Estimates, from a fitted model

For each compound: ML-estimated E_g^dir [eV]; ML-estimated energy of formation [eV/atom]; ML-estimated mean atomic volume [Å³]; ML-estimated θ_D [kelvin]; ML-estimated thermal expansion coefficient [10⁻⁶ K⁻¹]
NdIn2ClO4 4.06, -2.42, 15.6, 337, 11.3
BaSnMo3O9 1.69, -2.26, 12.7, 418, 9.3
Na0.98Ag0.02F 8.10, -2.92, 12.6, 475, 33.4
Hg0.0986Cd0.8874Te0.755Bi0.259 (F-43m) 0.86, -0.36, 33, 149, 8.1
TbFe2O4 1.05, -2.43, 12.4, 442, 8.6
TbB3As4 1.48, -0.37, 16.2, 405, 7.7
Li2SiN2 5.82, -1.12, 9.2, 871, 11.7
(MoH3NH3)3Bi2I9 1.90, -0.32, 19.2, 147, 24.6
GeO 3.17, -1.41, 15.0, 380, 15.5
LaO0.8556H0.0644I2 3.51, -2.41, 32, 150, 21.8
Sn0.89In0.11O 2.18, -1.42, 18.2, 275, 13.8
monoclinic TlHo(InO3)2 (C2/c) 2.88, -2.14, 13.5, 357, 8.8
LaSeBr 3.10, -2.32, 30, 205, 16.7
TaIrSn0.75Si0.25 2.07, -0.58, 18.7, 295, 5.9
Cd0.94Zn0.06O 2.14, -1.35, 13.0, 340, 13.5
Cs2PAgS4 3.40, -0.93, 30, 150, 26.9
Tl3O 0.81, -0.41, 24, 102, 22.1
O0.82Ga0.18 3.59, -0.77, 12.7, 394, 19.1
AlInAs2 1.77, -0.44, 25, 301, 5.3
LiFeH4C2O6F 3.44, -1.43, 9.9, 412, 18.9
SiTl2S3 2.56, -0.64, 26, 149, 21.1
CdSn2Pb2Se2O9 3.79, -1.32, 15.6, 255, 12.1
Rb2Mo4O13 3.55, -2.05, 15.9, 250, 26.3
Ba2ScCoS5 1.39, -1.84, 24, 278, 14.2
PC 3.04, 0.12, 11.5, 757, 9.8
BiTeH 0.76, -0.01, 24, 148, 18.4
Ge0.93Ga0.07S 1.69, -0.35, 22, 269, 13.3
Ca3Te2Se 3.79, -2.03, 30, 267, 14.9
YAgTe4Sn 0.69, -0.69, 31, 161, 12.8
Mo2ZnO6 1.78, -1.96, 11.3, 463, 7.8
Cs2AgTbBr2.5I3.5 3.56, -1.66, 40, 117, 29.5
B6Ge 1.44, 0.26, 10.0, 628, 5.3